ML estimates for known or invented materials.

crystal	space group	method	result
hexagonal MnHfGe	P6̄2m	ML-r²SCAN	direction-averaged coefficient of linear thermal expansion (CLTE) at 300 K 10.2 10⁻⁶/K
MgSiN2	Pmc21	ML-r²SCAN	direction-averaged coefficient of linear thermal expansion (CLTE) at 300 K 3.6 10⁻⁶/K
MgY2S4	Fd-3m	ML-r2SCAN, quasi-harmonic to first order	direction-averaged linear expansion coefficient α_L(300 K) computed with the r2SCAN functional 7.2 10⁻⁶/K
trigonal K₁₁NaP₄	P3m1	ML-r2SCAN+rVV10, quasi-harmonic to first order	direction-averaged linear expansion coefficient α_L(300 K) computed with the r2SCAN functional 30.8 10⁻⁶/K
Ga-1212 (GaCu₂YSr₂O₇)	-	ML-r2SCAN, quasi-harmonic to first order	direction-averaged linear expansion coefficient α_L(300 K) computed with the r2SCAN functional 11.2 10⁻⁶/K
rhombohedral Al₂Zn₂O₅	R3m	ML-r2SCAN, quasi-harmonic to first order	direction-averaged linear expansion coefficient α_L(300 K) computed with the r2SCAN functional 5.1 10⁻⁶/K
Zn2In9GaAs12	P-3	ML-r²SCAN	direction-averaged coefficient of linear thermal expansion (CLTE) at 300 K 6.9 10⁻⁶/K
tetragonal Ga₃Ta₅	I4/mcm	ML-r²SCAN	direction-averaged coefficient of linear thermal expansion (CLTE) at 300 K 7.2 10⁻⁶/K
Hf2ThTi6V2O18	Pc	ML-r²SCAN	direction-averaged coefficient of linear thermal expansion (CLTE) at 300 K 6.9 10⁻⁶/K
rhombohedral manganese titanate	R3̄	ML-r2SCAN, quasi-harmonic to first order	direction-averaged linear expansion coefficient α_L(300 K) computed with the r2SCAN functional 8.5 10⁻⁶/K
Sc3MgRu2	P4/mmm	ML-r2SCAN, quasi-harmonic to first order	direction-averaged linear expansion coefficient α_L(300 K) computed with the r2SCAN functional 9.9 10⁻⁶/K
monoclinic Cu₄Th₆S₇O₇	P2₁/c	ML-r2SCAN+rVV10	direction-averaged coefficient of linear thermal expansion (CLTE) at 300 K 10.6 10⁻⁶/K
RePd2	Immm	ML-r2SCAN, quasi-harmonic to first order	direction-averaged linear expansion coefficient α_L(300 K) computed with the r2SCAN functional 8.8 10⁻⁶/K
rhombohedral rhodium(III) sulfide	R3̄	ML-r²SCAN	direction-averaged coefficient of linear thermal expansion (CLTE) at 300 K 7.8 10⁻⁶/K
MgZnMoO4	Imma	ML-r2SCAN+U	direction-averaged coefficient of linear thermal expansion (CLTE) at 300 K 5.9 10⁻⁶/K
monoclinic Hg₂Cu₆CdGe₃S₁₂	P2₁/m	ML-r²SCAN	direction-averaged coefficient of linear thermal expansion (CLTE) at 300 K 11.1 10⁻⁶/K
C13H7CdNO5	P-1	ML-r²SCAN	direction-averaged coefficient of linear thermal expansion (CLTE) at 300 K 14.6 10⁻⁶/K
tetragonal PCN	I4/mmm	ML-r2SCAN, quasi-harmonic to first order	direction-averaged linear expansion coefficient α_L(300 K) computed with the r2SCAN functional 6.5 10⁻⁶/K
orthorhombic CaGeN₂	Pna2₁	ML-r2SCAN, quasi-harmonic to first order	direction-averaged linear expansion coefficient α_L(300 K) computed with the r2SCAN functional 5.6 10⁻⁶/K
NiPt3Ge4	P21/m	ML-r²SCAN	direction-averaged coefficient of linear thermal expansion (CLTE) at 300 K 11.4 10⁻⁶/K
monoclinic barium pyrovanadate	C2/c	ML-r²SCAN	direction-averaged coefficient of linear thermal expansion (CLTE) at 300 K 8.4 10⁻⁶/K
orthorhombic Ga₄V₂NbB₆N₂	Pmmm	ML-r2SCAN, quasi-harmonic to first order	direction-averaged linear expansion coefficient α_L(300 K) computed with the r2SCAN functional 8.5 10⁻⁶/K
Y2Tm8Co14Ag2Ge15	P321	ML-r²SCAN	direction-averaged coefficient of linear thermal expansion (CLTE) at 300 K 11.5 10⁻⁶/K
orthorhombic Ca₆SrBa₂Te₃O₁₈	Cmm2	ML-r2SCAN, quasi-harmonic to first order	direction-averaged linear expansion coefficient α_L(300 K) computed with the r2SCAN functional 10.2 10⁻⁶/K
rhombohedral chromium gallium carbide	R3m	ML-r²SCAN	direction-averaged coefficient of linear thermal expansion (CLTE) at 300 K 9.4 10⁻⁶/K
Ta8W	I4/mmm	ML-r2SCAN+rVV10, quasi-harmonic to first order	direction-averaged linear expansion coefficient α_L(300 K) computed with the r2SCAN functional 6.0 10⁻⁶/K
orthorhombic V₃Nb	Immm	ML-r²SCAN	direction-averaged coefficient of linear thermal expansion (CLTE) at 300 K 8.0 10⁻⁶/K
orthorhombic Ti₃ScS₄	Cmmm	ML-r2SCAN, quasi-harmonic to first order	direction-averaged linear expansion coefficient α_L(300 K) computed with the r2SCAN functional 11.7 10⁻⁶/K
trigonal Al₂Zn	P3̄m1	ML-r2SCAN, quasi-harmonic to first order	direction-averaged linear expansion coefficient α_L(300 K) computed with the r2SCAN functional 20.3 10⁻⁶/K
monoclinic ZrBa₆K₂Te₂O₇	P2/m	ML-r²SCAN	direction-averaged coefficient of linear thermal expansion (CLTE) at 300 K 14.4 10⁻⁶/K
rhombohedral HfLaN₂	R3̄m	ML-r2SCAN, quasi-harmonic to first order	direction-averaged linear expansion coefficient α_L(300 K) computed with the r2SCAN functional 7.6 10⁻⁶/K
hexagonal GaNbPdC	P6̄m2	ML-r2SCAN, quasi-harmonic to first order	direction-averaged linear expansion coefficient α_L(300 K) computed with the r2SCAN functional 9.0 10⁻⁶/K